According to ML-r²SCAN, tetragonal MgMnGe$_2$P$_4$ in I-4 has an average linear thermal expansion coefficient at 300 K of 5 ×10⁻⁶ K⁻¹.
According to ML-r²SCAN, quasi-harmonic to first order, tetragonal TiTa$_2$Au$_2$ in P4/mbm has a r²SCAN orientation-averaged coefficient of linear thermal expansion at 300 K of 8 ×10⁻⁶ K⁻¹.
At the ML-r²SCAN+rVV10, quasi-harmonic to first order level, ZrP2 in Pnnm shows a r²SCAN orientation-averaged coefficient of linear thermal expansion at 300 K of 8 ×10⁻⁶ K⁻¹.
At the ML-r²SCAN level, SbInO3 in Pnma shows an average linear thermal expansion coefficient at 300 K of 8 ×10⁻⁶ K⁻¹.
According to ML-r²SCAN, Nb5Al3B7W9 in I-4m2 has an average linear thermal expansion coefficient at 300 K of 5 ×10⁻⁶ K⁻¹.
According to ML-r²SCAN, cubic Ti$_7$RuC$_8$ in Fm-3m has an average linear thermal expansion coefficient at 300 K of 6 ×10⁻⁶ K⁻¹.
At the ML-r²SCAN, quasi-harmonic to first order level, rhombohedral La$_2$ZrO$_5$ in R3m shows a r²SCAN orientation-averaged coefficient of linear thermal expansion at 300 K of 7 ×10⁻⁶ K⁻¹.
According to ML-r²SCAN, Ni3V2O8 in Cmce has an average linear thermal expansion coefficient at 300 K of 7 ×10⁻⁶ K⁻¹.
According to ML-r²SCAN, quasi-harmonic to first order, cubic Mg$_6$Ni$_{16}$Sn$_7$ in Fm-3m has a r²SCAN orientation-averaged coefficient of linear thermal expansion at 300 K of 14 ×10⁻⁶ K⁻¹.
At the ML-r²SCAN, quasi-harmonic to first order level, Ni2ZnGe2 in P-3m1 shows a r²SCAN orientation-averaged coefficient of linear thermal expansion at 300 K of 14 ×10⁻⁶ K⁻¹.
According to ML-r²SCAN, quasi-harmonic to first order, tetragonal Al$_2$AsP in I-42d has a r²SCAN orientation-averaged coefficient of linear thermal expansion at 300 K of 4 ×10⁻⁶ K⁻¹.
According to ML-r²SCAN, quasi-harmonic to first order, CsLaSiO4 in Pnma has a r²SCAN orientation-averaged coefficient of linear thermal expansion at 300 K of 12 ×10⁻⁶ K⁻¹.
According to ML-r²SCAN, quasi-harmonic to first order, monoclinic BaNd$_2$MgO$_6$ in C2/c has a r²SCAN orientation-averaged coefficient of linear thermal expansion at 300 K of 11 ×10⁻⁶ K⁻¹.
According to ML-r²SCAN, quasi-harmonic to first order, orthorhombic ScPd$_2$Ge$_3$ in Imm2 has a r²SCAN orientation-averaged coefficient of linear thermal expansion at 300 K of 12 ×10⁻⁶ K⁻¹.
According to ML-r²SCAN, trigonal RePt$_2$ in P-3m1 has an average linear thermal expansion coefficient at 300 K of 8 ×10⁻⁶ K⁻¹.
According to ML-r²SCAN, quasi-harmonic to first order, hexagonal Fe$_2$AsN in P-6m2 has a r²SCAN orientation-averaged coefficient of linear thermal expansion at 300 K of 12 ×10⁻⁶ K⁻¹.
According to ML-r²SCAN, quasi-harmonic to first order, orthorhombic Bi$_{24}$Sb$_2$O$_{41}$ in P222 has a r²SCAN orientation-averaged coefficient of linear thermal expansion at 300 K of 11 ×10⁻⁶ K⁻¹.
According to ML-r²SCAN+U, tetragonal CoV$_2$O$_4$ in I4$_1$/a has an average linear thermal expansion coefficient at 300 K of 5 ×10⁻⁶ K⁻¹.
According to ML-r²SCAN, orthorhombic Zn$_2$GeO$_4$ in Pnma has an average linear thermal expansion coefficient at 300 K of 3 ×10⁻⁶ K⁻¹.
According to ML-r²SCAN+rVV10, La3Se4 in I-43d has an average linear thermal expansion coefficient at 300 K of 16 ×10⁻⁶ K⁻¹.
At the ML-r²SCAN, quasi-harmonic to first order level, orthorhombic MgO$_2$ in Pnnm shows a r²SCAN orientation-averaged coefficient of linear thermal expansion at 300 K of 9 ×10⁻⁶ K⁻¹.
At the ML-r²SCAN, quasi-harmonic to first order level, monoclinic CsKCuAs in P2$_1$/m shows a r²SCAN orientation-averaged coefficient of linear thermal expansion at 300 K of 26 ×10⁻⁶ K⁻¹.
At the ML-r²SCAN+rVV10 level, Tb2ZrSe5 in P1 shows an average linear thermal expansion coefficient at 300 K of 11 ×10⁻⁶ K⁻¹.
At the ML-r²SCAN level, orthorhombic YVS$_4$ in Cmcm shows an average linear thermal expansion coefficient at 300 K of 12 ×10⁻⁶ K⁻¹.
According to ML-r²SCAN, quasi-harmonic to first order, tetragonal VAg$_2$ in I4/mmm has a r²SCAN orientation-averaged coefficient of linear thermal expansion at 300 K of 17 ×10⁻⁶ K⁻¹.
At the ML-r²SCAN level, monoclinic TaAl$_{56}$V$_3$ in Cm shows an average linear thermal expansion coefficient at 300 K of 14 ×10⁻⁶ K⁻¹.
At the ML-r²SCAN, quasi-harmonic to first order level, tetragonal Ba$_6$Zn$_{23}$Si in P4/mmm shows a r²SCAN orientation-averaged coefficient of linear thermal expansion at 300 K of 21 ×10⁻⁶ K⁻¹.
At the ML-r²SCAN level, triclinic In$_2$C$_2$O$_7$ in P-1 shows an average linear thermal expansion coefficient at 300 K of 7 ×10⁻⁶ K⁻¹.
According to ML-r²SCAN, quasi-harmonic to first order, cubic Al$_{16}$P$_{15}$Te in I-43m has a r²SCAN orientation-averaged coefficient of linear thermal expansion at 300 K of 4 ×10⁻⁶ K⁻¹.
At the ML-r²SCAN level, orthorhombic ZrMnFe$_{10}$B$_4$ in Pnma shows an average linear thermal expansion coefficient at 300 K of 9 ×10⁻⁶ K⁻¹.
At the ML-r²SCAN level, orthorhombic Bi$_3$VO$_7$ in C222$_1$ shows an average linear thermal expansion coefficient at 300 K of 10 ×10⁻⁶ K⁻¹.
According to ML-r²SCAN, rhombohedral Sc$_2$Cr$_2$Si$_6$Mo in R-3m has an average linear thermal expansion coefficient at 300 K of 9 ×10⁻⁶ K⁻¹.